Properties predicted by machine learning for possibly hypothetical materials (not calculations)

[ML-r2SCAN and r2SCAN+rVV10] ZnYTlTe2Se (space group Cmcm): static dielectric constant ε0 = 22.1
[ML-r²SCAN] Tb2CrMoN6 (space group P6/mcc): static dielectric constant ε0 = 30.6